All values below are estimates from a machine-learned model of what the named method would give, not calculations or measurements. Some random noise has been added.

Estimated r2SCAN segregation energy per atom (most stable interface position minus a position inside the semiconductor) for interstitial H placed at the ScGe-on-SiGe(110) interface (remark: an idealized interface): -1.3 eV.
The film-substrate work of separation (including relaxation, with the impurity remaining on the surface where it is more stable) that estimated r2SCAN assigns to the In(101)/TaN-ended Ta2N(11-21) (ε-Fe2N structure) junction incorporating 7.8 atoms/nm² of Cr (remark: not checked against measurements) is 2.5 J/m2.
Applied to rock salt-type TiN(001) coated with Au(111), with S impurities at 7.8e14 cm⁻² at the boundary (remark: this method has passed no lab check, and failed one on pairs that react), estimated r2SCAN+rVV10 gives the relaxed work of separation as 1.3 J/m2.
The estimated r2SCAN segregation energy (best interface site versus semiconductor bulk, negative values favour pile-up) for an interstitial Cl atom where NiSi (MnP type) meets Ge(111) (remark: an idealized interface) is -2.7 eV.
For a pair of adjacent defects in SiGe, ordered as zinc blende (the real alloy is random) comprising one Br atom in place of a host Ge atom and interstitial Ru, the neutral-pair binding energy (positive when the pair is more stable than its separate neutral parts) at the estimated HSE06 level of theory is 2.3 eV.
With estimated HSE06, the pair binding energy for an interstitial Ta atom next to substitutional Ni in Si (remark: all defects neutral) is 2.65 eV.
Entry for N on the Si sublattice at an interface site in the HfGe2/Si(001) stack (remark: an idealized interface): estimated r2SCAN minimum segregation energy (interface minus semiconductor interior, at the most favourable site) = -1.7 eV.
In the case of substitutional B at the interface that Si(110) forms with PtTe2 (remark: an idealized interface), the interfacial segregation energy from estimated r2SCAN is about -0.15 eV.
The entry for an overlayer of Pd(111) on BaO(001) (rock salt structure) with 8.0e14 B atoms per square centimetre at the buried interface (remark: not checked against measurements) records the estimated r2SCAN relaxed work of separation as about 2.76 J/m².
Within the estimated r2SCAN approximation, the relaxed separation energy per unit area for Hf-ended aluminium diboride-type HfB2(0001) covered first with S at a dose of 9.8e14 cm^-2 and then with Sb(0001) (remark: not checked against measurements) takes the value 0.0 J/m2.
The stepwise interstitial binding energy obtained with estimated HSE06 for the defect in Si made by adding a single N interstitial to a vacancy whose nearest neighbours include four Al (remark: all defects neutral) is 4.9 eV.
Estimated r2SCAN | interstitial Ti at an interface site in the Hf/Ge(001) stack (remark: an idealized interface) | interface segregation energy | -3.4 eV
